Estimated by a model fitted to DFT

formula & space group & system & theory & remark & result \\
\hline
Si & - & substitutional selenium atom neighboring cobalt in an interstitial position ($\mathrm{Se_{Si}}$–$\mathrm{Co_{i}}$) & ML-hybrid DFT (HSE06) & - & binding energy (positive if they attract) (Fermi level at mid-gap) 0.23 eV \\
β-Ga$_{2}$O$_{3}$ & - & tin-on-gallium substitution neighboring vanadium in an interstitial position & surrogate hybrid DFT (HSE06) & - & binding energy (positive if they attract) (Fermi level at the conduction band's bottom) 0.07 eV \\
MgO & - & yttrium-on-magnesium substitution neighboring a vacant magnesium site ($\mathrm{Y_{Mg}}$–$\mathrm{Vac_{Mg}}$) & ML-hybrid DFT (HSE06) & - & binding energy (positive if they attract) (Fermi level at mid-gap) 1.12 eV \\
α-quartz SiO2 & P3221 & interstitial Li next to interstitial Na & ML-hybrid DFT (HSE06) & - & binding energy (positive if they attract) (between neutral defects) 3.48 eV \\
β-Si3N4 & P63/m & Mg on Si's site next to Ta on Si's site & ML-predicted hybrid DFT (HSE06) & shallow levels aren't counted & transition level above valence band (-2/-3) 5.59 eV \\
o-HfO$_{2}$ & Pca2$_{1}$, No. 29 & strontium-on-hafnium substitution neighboring a tungsten-on-hafnium substitution ($\mathrm{Sr_{Hf}}$–$\mathrm{W_{Hf}}$) & surrogate hybrid DFT (HSE06) & - & binding energy (positive if they attract) (Sr_Hf(-2) + W_Hf(+2) → Sr_Hf–W_Hf(0)) 1.06 eV \\
Si2N2O & Cmc21 & As migration by the interstitial mechanism, orthorhombic, charge 0 & surrogate hybrid DFT (HSE06) & - & migration barrier 0.79 eV \\
ZnTe & - & copper-on-zinc substitution neighboring a vacant tellurium site ($\mathrm{Cu_{Zn}}$–$\mathrm{Vac_{Te}}$) & surrogate hybrid DFT (HSE06) & shallow levels aren't counted & transition level above valence band (+1/-1) 1.33 eV \\
AlN & - & hafnium-on-aluminum substitution neighboring a lutetium-on-aluminum substitution ($\mathrm{Hf_{Al}}$–$\mathrm{Lu_{Al}}$) & ML-hybrid DFT (HSE06) & - & binding energy (positive if they attract) (Fermi level at the valence band's top) -0.03 eV \\
theta-Al2O3 & C2/m & F on O's site next to La on Al's site & surrogate hybrid DFT (HSE06) & shallow levels aren't counted & transition level above valence band (-1/-2) 6.56 eV \\
monoclinic ZrO$_{2}$ & P2$_{1}$/c, No. 14 & barium-on-zirconium substitution neighboring a silicon-on-zirconium substitution ($\mathrm{Ba_{Zr}}$–$\mathrm{Si_{Zr}}$) & ML-predicted hybrid DFT (HSE06) & - & binding energy (positive if they attract) (Ba_Zr(0) + Si_Zr(0) → Ba_Zr–Si_Zr(0)) 1.8 eV \\
4H-SiC & - & bismuth-on-carbon substitution neighboring a selenium-on-carbon substitution ($\mathrm{Bi_{C}}$–$\mathrm{Se_{C}}$) & ML-estimated hybrid DFT (HSE06) & - & binding energy (positive if they attract) (Bi_C(+1) + Se_C(+2) → Bi_C–Se_C(+3)) -0.79 eV \\
GaAs & - & selenium-on-arsenic substitution neighboring a zirconium-on-gallium substitution ($\mathrm{Se_{As}}$–$\mathrm{Zr_{Ga}}$) & ML-predicted hybrid DFT (HSE06) & - & binding energy (positive if they attract) (Fermi level at the valence band's top) -0.33 eV \\
cubic Sc$_{2}$O$_{3}$ & - & arsenic-on-oxygen substitution neighboring a silicon-on-scandium substitution ($\mathrm{As_{O}}$–$\mathrm{Si_{Sc}}$) & ML-predicted hybrid DFT (HSE06) & shallow levels aren't counted & transition level above valence band (+2/0) 2.43 eV \\
fluorite-type CaF$_{2}$ & - & diffusion of the $\mathrm{Si_{Ca}}$-$\mathrm{Vac_{Ca}}$ complex, net charge 0 & ML-predicted DFT (r2SCAN) & - & migration barrier 2.07 eV \\
wurtzite GaN & P63mc & Ag on Ga's site next to Na on Ga's site & surrogate hybrid DFT (HSE06) & - & binding energy (positive if they attract) (Fermi level at mid-gap) -0.33 eV \\